crystal & space group & system & method & remark & result \\
\hline
AuIn$_2$/ZnS (001) metal-semiconductor junction & - & - & ML-r²SCAN with HSE06 band edges & this method failed a lab check & n-type Schottky barrier 1.53 eV \\
CaThGe3O9 & R-3 & neutral O vacancy, O-rich & ML-r²SCAN & - & defect formation energy 4.97 eV \\
β-(In$_{0.25}$Ga$_{0.75}$)$_2$O$_3$/β-Ga$_2$O$_3$ heterostructure, pseudomorphic on β-Al$_{0.5}$Ga$_{1.5}$O$_3$(010) & - & - & an ML model of a dielectric-dependent hybrid + spin-orbit coupling & this method failed a lab check & band offset CBM(second layer) − CBM(first layer) 0.55 eV \\
orthorhombic F$_5$K$_2$Pd & Cmcm, orthorhombic & - & ML-HSE & - & predicted band gap E$_g$ 2.52 eV \\